Values estimated by a neural network for materials that may not exist (not calculations).

Task: estimate the ML-r²SCAN+rVV10 with HSE06 band edges result for Zr on La's site in La6NiGe2S14 (P3) (in the growth that favours it most) (remark: further charges may be stable).
Answer: formation energy (E$_{F}$ = E$_{g}$/2) 1.05 eV

Task: estimate the ML-r²SCAN with HSE06's shift result for amorphous Si$_{0.51}$Se$_{0.49}$ (remark: a learned potential made the glass; this method failed a lab check).
Answer: predicted optical band gap E$_{g}$ from the Tauc plot 1.88 eV